Properties predicted by machine learning for possibly hypothetical materials:

Calculations on In0.375Ga0.625As/Ge on GaAs(110) with ML-HSE06+SOC yield an estimated bandgap of the first layer of 0.8 eV.

With ML-r2SCAN, we obtain for CaNi2GaAs in P4/nmm a longitudinal sound velocity of 5.1 km/s.

Calculations on P212121 GeF2(101) on P63/mmc WSe2(0001) with ML-r2SCAN+rVV10 yield a closest atomic contact across the interface of 3.2 Å.

With ML-r2SCAN+rVV10, we obtain for C4H6CuO8 in P3m1 a fractional change in magnetic moment per fractional change in volume of 0.0.